Estimates for ideal, clean interfaces

Q: What does ML-predicted r²SCAN+rVV10 give for YB₂(112̄0) (P6/mmm) on top of HgF₂(100) (Fm3̄m) (remark: this method failed a lab check: work of separation)?
A: The work of separation is 4.2 J/m².

Q: What does ML-predicted r²SCAN+rVV10 give for Os(0001) on CoSi(110) (FeSi structure) (remark: this method has passed no lab check, and failed one on pairs that react)?
A: The work of separation is 4.3 J/m².

Q: What does ML-predicted r²SCAN+rVV10 give for Pm-3m FeNi3(111) on Fd-3m Fe3O4(100)?
A: The work of separation is 2.1 J/m².

Q: What does ML-predicted r²SCAN+rVV10 give for TaIr₃(100) (Pm3̄m) on top of Co(111) (Fm3̄m)?
A: The work of separation is 5.2 J/m².

Q: What does ML-predicted r²SCAN+rVV10 give for RbO(013) (Immm) on top of YScO₃(110) (Pnma)?
A: The work of separation is 1 J/m².

Task: estimate the ML-predicted r²SCAN+rVV10 result for InSe(0001) (R3m) on top of TlI(111) (Cmcm).
Answer: work of separation 0.2 J/m²

Q: What does ML-predicted r²SCAN+rVV10 give for Ti₂GaN(0001) (P6₃/mmc) on top of ScPt₃(100) (Pm3̄m)?
A: The work of separation is 5.7 J/m².

Q: What does ML-predicted r²SCAN+rVV10 give for F-43m GaSb(100) on Fm-3m PbF2(110)?
A: The work of separation is 0.6 J/m².

Q: What does ML-predicted r²SCAN+rVV10 give for P21/c ZnAs2(100) on Fd-3m MgIn2S4(100)?
A: The work of separation is 0.9 J/m².

Task: estimate the ML-predicted r²SCAN+rVV10 result for HfH₂(101) (I4/mmm) on top of HfO₂(001) (P4₂/nmc) (remark: this method failed a lab check: work of separation).
Answer: work of separation 1.7 J/m²

Q: What does ML-predicted r²SCAN+rVV10 give for P41212 Ti5Si4(101) on C2/m TaAs2(20-1)?
A: The work of separation is 2.7 J/m².

Q: What does ML-predicted r²SCAN+rVV10 give for BeS(100) (F4̄3m) on top of K₂SnCl₆(100) (Fm3̄m)?
A: The work of separation is 0.5 J/m².

Q: What does ML-predicted r²SCAN+rVV10 give for Ni₂In₃(011̄1) (P3̄m1) on top of CrSi₂(101̄0) (P6₂22) (remark: this method failed a lab check: work of separation)?
A: The work of separation is 2.6 J/m².

Task: estimate the ML-predicted r²SCAN+rVV10 result for TiB₂(101̄2) (P6/mmm) on top of ScPt₃(100) (Pm3̄m).
Answer: work of separation 4.6 J/m²

Q: What does ML-predicted r²SCAN+rVV10 give for Hf₅Te₄(110) (I4/m) on top of NbSe₂(0001) (P6₃/mmc)?
A: The work of separation is 1 J/m².

Q: What does ML-predicted r²SCAN+rVV10 give for Fe(100) (Im3̄m) on top of ZnAl₂O₄(111) (Fd3̄m) (remark: this method failed a lab check: work of separation)?
A: The work of separation is 2.1 J/m².

Task: estimate the ML-predicted r²SCAN+rVV10 result for P63mc AlN(0001)B on Fm-3m KCl(100).
Answer: work of separation 0.8 J/m²

Q: What does ML-predicted r²SCAN+rVV10 give for TbMg(100) (Pm3̄m) on top of CaNb₂O₄(010) (Pbcm) (remark: this method failed a lab check: work of separation)?
A: The work of separation is 1.6 J/m².

Task: estimate the ML-predicted r²SCAN+rVV10 result for Pnma Ru2Si(001) on P63/mmc WB2(0001).
Answer: work of separation 5.2 J/m²

Task: estimate the ML-predicted r²SCAN+rVV10 result for PdSb₂(110) (Pa3̄) on top of IrO₂(100) (P4₂/mnm).
Answer: work of separation 1.9 J/m²

Task: estimate the ML-predicted r²SCAN+rVV10 result for ZrS(001) (P4/nmm) on top of Si₂N₂O(110) (Cmc2₁) (remark: this method failed a lab check: work of separation).
Answer: work of separation 1.5 J/m²

Task: estimate the ML-predicted r²SCAN+rVV10 result for ZrPtGe(001) (Pnma) on top of B₄C(010) (Cm) (remark: this method failed a lab check: work of separation).
Answer: work of separation 3.7 J/m²

Q: What does ML-predicted r²SCAN+rVV10 give for ThN(100) (Fm3̄m) on top of BaNb₄O₆(100) (P4/mmm)?
A: The work of separation is 2.4 J/m².

Task: estimate the ML-predicted r²SCAN+rVV10 result for Ti₃AlN(100) (Pm3̄m) on top of Hf₅Te₄(110) (I4/m).
Answer: work of separation 1.6 J/m²